Surrogate-model predictions

ML-estimated r2SCAN+rVV10 run on orthorhombic PdGe(011)/hexagonal V₂AlC(0001) interface finished: W_sep = 3.38 J m⁻²
ML-estimated r2SCAN+rVV10 run on Fm-3m LaMg3(110) on Pm-3m LuPd(110) finished: W_sep = 1.93 J m⁻²
ML-estimated r2SCAN+rVV10 run on orthorhombic V₆Si₅(011)/orthorhombic KAuO₂(011) interface (remark: this method failed a lab check: work of separation) finished: W_sep = 3.1 J m⁻²
ML-estimated r2SCAN+rVV10 run on cubic LaTe(100)/cubic ScAuSn(100) interface (remark: this method failed a lab check: work of separation) finished: W_sep = 1.58 J m⁻²
ML-estimated r2SCAN+rVV10 run on cubic Yb(111)/cubic CsPbF₃(110) interface (remark: this method failed a lab check: work of separation) finished: W_sep = 1.18 J m⁻²
ML-estimated r2SCAN+rVV10 run on monoclinic TaSb₂(001)/tetragonal FePt(001) interface finished: W_sep = 4.42 J m⁻²
ML-estimated r2SCAN+rVV10 run on tetragonal K₂PtCl₄(201)/trigonal SrMg₂As₂(101̄1) interface finished: W_sep = 0.29 J m⁻²
ML-estimated r2SCAN+rVV10 run on Sc(0001)/ZrSi(111) (remark: this method has passed no lab check, and failed one on pairs that react) finished: W_sep = 3.03 J m⁻²
ML-estimated r2SCAN+rVV10 run on cubic Cu₃Au(100)/cubic Si(100) interface (remark: this method failed a lab check: work of separation) finished: W_sep = 3.84 J m⁻²
ML-estimated r2SCAN+rVV10 run on hexagonal YB₂(101̄1)/rhombohedral Mo₃Te₄(101̄1) interface finished: W_sep = 1.77 J m⁻²
ML-estimated r2SCAN+rVV10 run on cubic CoGa(110)/cubic Ta(110) interface finished: W_sep = 4.68 J m⁻²
ML-estimated r2SCAN+rVV10 run on orthorhombic Pt₂Ge₃(001)/cubic Co(111) interface finished: W_sep = 2.98 J m⁻²
ML-estimated r2SCAN+rVV10 run on rhombohedral Al₆Ge₅(101̄1)/monoclinic Nb₂O₅(100) interface finished: W_sep = 1.37 J m⁻²
ML-estimated r2SCAN+rVV10 run on hexagonal TaB₂(101̄2)/cubic PdCu₃(110) interface finished: W_sep = 3.86 J m⁻²
ML-estimated r2SCAN+rVV10 run on tetragonal CuAu(001)/rhombohedral NdAlO₃(112̄0) interface (remark: this method failed a lab check: work of separation) finished: W_sep = 1.35 J m⁻²
ML-estimated r2SCAN+rVV10 run on orthorhombic ZrGe₂(001)/rhombohedral KPrO₂(101̄4) interface (remark: this method failed a lab check: work of separation) finished: W_sep = 0.95 J m⁻²
ML-estimated r2SCAN+rVV10 run on tetragonal V₃S(110)/orthorhombic VB(010) interface finished: W_sep = 4.15 J m⁻²
ML-estimated r2SCAN+rVV10 run on P6/mmm YCu5(11-21) on I41/amd Sn(110) finished: W_sep = 2.42 J m⁻²
ML-estimated r2SCAN+rVV10 run on rhombohedral CdCl₂(0001)/orthorhombic Ca₂GeO₄(100) interface finished: W_sep = 0.28 J m⁻²
ML-estimated r2SCAN+rVV10 run on P-6m2 NbN(10-12) on Fm-3m CaS(100) (remark: this method failed a lab check: work of separation) finished: W_sep = 1.76 J m⁻²
ML-estimated r2SCAN+rVV10 run on C2/m TaSb2(10-1) on Pnma GeSe(100) (remark: this method failed a lab check: work of separation) finished: W_sep = 0.45 J m⁻²
ML-estimated r2SCAN+rVV10 run on Pm-3m ThTe(100) on Pnma SrRuO3(010) finished: W_sep = 6.5 J m⁻²
ML-estimated r2SCAN+rVV10 run on cubic LaPd₃(111)/orthorhombic AuSn₄(001) interface finished: W_sep = 2.19 J m⁻²
ML-estimated r2SCAN+rVV10 run on W(110) [Im3̄m]/tetragonal CaGeN₂(100) interface (remark: this method failed a lab check: work of separation) finished: W_sep = 4.16 J m⁻²
ML-estimated r2SCAN+rVV10 run on cubic Co₂FeAl(110)/cubic LaRh₂(100) interface finished: W_sep = 3.31 J m⁻²
ML-estimated r2SCAN+rVV10 run on Ir(111)/MoSi-ended Mo₃Si(001) (remark: this method has passed no lab check, and failed one on pairs that react) finished: W_sep = 4.83 J m⁻²
ML-estimated r2SCAN+rVV10 run on tetragonal YB₄(001)/cubic MgS(100) interface (remark: this method failed a lab check: work of separation) finished: W_sep = 1.36 J m⁻²
ML-estimated r2SCAN+rVV10 run on rhombohedral MnTiO₃(0001)/tetragonal CdZnTe₂(100) [zincblende (110)] interface finished: W_sep = 0.56 J m⁻²
ML-estimated r2SCAN+rVV10 run on orthorhombic Ti₃B₄(001)/hexagonal Ti₂GaN(101̄0) interface finished: W_sep = 2.69 J m⁻²
ML-estimated r2SCAN+rVV10 run on W(100) [Im3̄m]/hexagonal C(0001) interface finished: W_sep = 1.66 J m⁻²
ML-estimated r2SCAN+rVV10 run on orthorhombic YGe₃(010)/cubic Nb₃Te(100) interface finished: W_sep = 3.27 J m⁻²
ML-estimated r2SCAN+rVV10 run on cubic CoGa(110)/TiO₂(101) [I4₁/amd] interface (remark: this method failed a lab check: work of separation) finished: W_sep = 0.66 J m⁻²